Surrogate-model predictions

Nb3B4(001) [Immm] grown on copper tantalum sulfide (110) [P-43m] by ML-predicted r2SCAN+rVV10 (remark: this method failed a lab check: work of separation) -> work of separation 1.8 J/m²
hafnium germanate (001) [I41/a] grown on lutetium titanate (100) [Fd-3m] by ML-predicted r2SCAN+rVV10 -> work of separation 2.1 J/m²
Pt3Sn(111) on Ta-ended Ta2N(0001) (ε-Fe2N structure) by ML-predicted r2SCAN+rVV10 (remark: this method has passed no lab check, and failed one on pairs that react) -> work of separation 5.5 J/m²
SrHg(110) [Pm-3m] grown on HgCdO2(11-1) [C2/m] by ML-predicted r2SCAN+rVV10 (remark: this method failed a lab check: work of separation) -> work of separation 2.2 J/m²
ditungsten carbide (101) [Pbcn] grown on OsAl2(101) [I4/mmm] by ML-predicted r2SCAN+rVV10 (remark: this method failed a lab check: work of separation) -> work of separation 4.2 J/m²
Fm-3m Ag(110) on Pbcm CaNb2O4(100) by ML-predicted r2SCAN+rVV10 (remark: this method failed a lab check: work of separation) -> work of separation 1.2 J/m²
Nb3Pt(110) [Pm-3n] grown on zirconium monosilicide (001) [Cmcm] by ML-predicted r2SCAN+rVV10 -> work of separation 4 J/m²
gallium(010) on top of B-terminated aluminum diboride (0001) (aluminium diboride structure) by ML-predicted r2SCAN+rVV10 (remark: this method has passed no lab check, and failed one on pairs that react) -> work of separation 2 J/m²
zinc selenide (110) [F-43m] grown on barium magnesium niobate (11-20) [P-3m1] by ML-predicted r2SCAN+rVV10 -> work of separation 0.9 J/m²
Zn3Mo2O9(001) [P21/m] grown on RbTmS2(0001) [R-3m] by ML-predicted r2SCAN+rVV10 -> work of separation 0.5 J/m²
I41/amd ZrSiO4(100) on R3m ZrCl2(0001) by ML-predicted r2SCAN+rVV10 -> work of separation 0.3 J/m²
TaNi3(001) [Pmmn] grown on chromium aluminum carbide (0001) [P63/mmc] by ML-predicted r2SCAN+rVV10 -> work of separation 5.3 J/m²
iridium(001) on top of silicon nitride (0001) (β-silicon nitride structure) by ML-predicted r2SCAN+rVV10 (remark: this method failed its lab check) -> work of separation 2.8 J/m²
RbHgF3(110) [Pm-3m] grown on KNdTe2(10-14) [R-3m] by ML-predicted r2SCAN+rVV10 -> work of separation 1.1 J/m²
R3m NiS(11-20) on Cmcm ScGe(001) by ML-predicted r2SCAN+rVV10 -> work of separation 2.1 J/m²
nickel subsulfide (10-11) [R32] grown on Ta2GaC(0001) [P63/mmc] by ML-predicted r2SCAN+rVV10 -> work of separation 3.7 J/m²
Pm-3n W(111) on Fm-3m Li2Se(111) by ML-predicted r2SCAN+rVV10 (remark: this method failed a lab check: work of separation) -> work of separation 1.7 J/m²
niobium phosphide (101) [I41md] grown on ThNi2(10-11) [P6/mmm] by ML-predicted r2SCAN+rVV10 -> work of separation 3.6 J/m²
chromium(100) [Im-3m] grown on rhodium(111) [Fm-3m] by ML-predicted r2SCAN+rVV10 -> work of separation 4.7 J/m²
P-6m2 MoC(10-10) on C2/m BiSe2(100) by ML-predicted r2SCAN+rVV10 (remark: this method failed a lab check: work of separation) -> work of separation 1.7 J/m²
Nb2Se3(10-1) [P21/m] grown on neodymium antimonide (100) [Fm-3m] by ML-predicted r2SCAN+rVV10 -> work of separation 0.7 J/m²
zirconium monotelluride (10-11) [P-6m2] grown on neodymium oxyselenide (0001) [P-3m1] by ML-predicted r2SCAN+rVV10 (remark: this method failed a lab check: work of separation) -> work of separation 1.5 J/m²
nickel antimonide (10-11) [P63/mmc] grown on CaMg2As2(0001) [P-3m1] by ML-predicted r2SCAN+rVV10 (remark: this method failed a lab check: work of separation) -> work of separation 1.5 J/m²
P6/mmm MgB2(10-10) on F-43m NdPdBi(110) by ML-predicted r2SCAN+rVV10 (remark: this method failed a lab check: work of separation) -> work of separation 2.5 J/m²
aluminum(110) [Fm-3m] grown on BaCu4S3(010) [Cmcm] by ML-predicted r2SCAN+rVV10 (remark: this method failed a lab check: work of separation) -> work of separation 0.7 J/m²
P21/m Ir4Si5(10-1) on P63/mmc Tl(0001) by ML-predicted r2SCAN+rVV10 -> work of separation 1.5 J/m²
barium antimonate (10-12) [P-31m] grown on tin monoxide (001) [P4/nmm] by ML-predicted r2SCAN+rVV10 -> work of separation 0.6 J/m²
ThRh3(100) [Pm-3m] grown on yttrium fluorosulfide (10-10) [P63/mmc] by ML-predicted r2SCAN+rVV10 (remark: this method failed a lab check: work of separation) -> work of separation 1.9 J/m²
Fm-3m Pt(110) on P213 PdGa(110) by ML-predicted r2SCAN+rVV10 -> work of separation 4.4 J/m²
LiGa(110) [Fd-3m] grown on hafnium silicate (100) [I41/amd] by ML-predicted r2SCAN+rVV10 (remark: this method failed a lab check: work of separation) -> work of separation 1.1 J/m²
niobium phosphide (001) [I41md] grown on NbRu(110) [P4/mmm] by ML-predicted r2SCAN+rVV10 -> work of separation 5 J/m²
Pm-3n Cr3Si(111) on P63/mmc La(0001) by ML-predicted r2SCAN+rVV10 -> work of separation 3.3 J/m²